Estimated by a model fitted to DFT

Within estimated r2SCAN+rVV10, the Mo2GaC (0001) (P63/mmc)/Mg (0001) (P63/mmc) interface is found to have an ideal work of separation (W_sep) of 3.53 J/m^2. Within estimated r2SCAN+rVV10, the PtSn2 (111) (Fm-3m)/Ga (001) (Cmce) interface is found to have an ideal work of separation (W_sep) of 1.25 J/m^2. Within estimated r2SCAN+rVV10, the TbMg (111) (Pm-3m)/Ta2O5 (100) (C2/c) interface (remark: this method failed a lab check: work of separation) is found to have an ideal work of separation (W_sep) of 2.39 J/m^2. Within estimated r2SCAN+rVV10, the Ga2Te5 (121) (I4/m)/BeO (10-10) (P63mc) interface is found to have an ideal work of separation (W_sep) of 0.52 J/m^2. Within estimated r2SCAN+rVV10, the ZrSi (001) (Cmcm)/Mo3Si (100) (Pm-3n) interface is found to have an ideal work of separation (W_sep) of 4.22 J/m^2. Within estimated r2SCAN+rVV10, the Hf2S (0001) (P63/mmc)/CsS (010) (Immm) interface (remark: this method failed a lab check: work of separation) is found to have an ideal work of separation (W_sep) of 1.77 J/m^2. Fm-3m TiN(100) on P-6m2 NbN(10-12) was studied in estimated r2SCAN+rVV10, where its ideal work of separation (W_sep) equals 3.3 J/m^2. Pb(111) on BaO-ended BaZrO3(001) (cubic perovskite structure) was studied in estimated r2SCAN+rVV10 (remark: this method failed a lab check: a work of adhesion's change between two substrates), where its separation work equals 0.56 J/m^2. Within estimated r2SCAN+rVV10, the Ta5Ge3 (101) (I4/mcm)/K3As (10-10) (P63/mmc) interface (remark: this method failed a lab check: work of separation) is found to have an ideal work of separation (W_sep) of 1.16 J/m^2. Within estimated r2SCAN+rVV10, the InGaP2 (100) (P-4m2) [zincblende (110)]/AlF3 (11-20) (R-3c) interface is found to have an ideal work of separation (W_sep) of 0.45 J/m^2. Within estimated r2SCAN+rVV10, the ZrSiS (001) (P4/nmm)/LaZn (100) (Pm-3m) interface is found to have an ideal work of separation (W_sep) of 1.75 J/m^2. the Bi12SiO20 (110) (I23)/ZrO2 (110) (Fm-3m) interface was studied in estimated r2SCAN+rVV10, where its ideal work of separation (W_sep) equals 1.6 J/m^2. Within estimated r2SCAN+rVV10, the CsH (100) (Fm-3m)/SrNiF6 (11-20) (R-3m) interface is found to have an ideal work of separation (W_sep) of 1.12 J/m^2. Cmc21 MoP2(021) on Fm-3m NiSi2(111) was studied in estimated r2SCAN+rVV10, where its ideal work of separation (W_sep) equals 1.99 J/m^2. Within estimated r2SCAN+rVV10, the Be (0001) (P63/mmc)/PtGe (101) (Pnma) interface is found to have an ideal work of separation (W_sep) of 2.71 J/m^2. Within estimated r2SCAN+rVV10, P6/mmm LaZn5(0001) on P4mm BaTiO3(100) (remark: this method failed a lab check: work of separation) is found to have an ideal work of separation (W_sep) of 1.7 J/m^2.